Within ML-DFT (r2SCAN), CaMgNi₄In₂ [Pmm2] is found to have a reflectivity (450 nm) of 46.7 %.
Ho₂Pt₂Pb [P4/mbm] was studied in ML-DFT (r2SCAN), where its reflectivity (450 nm) equals 51.2 %.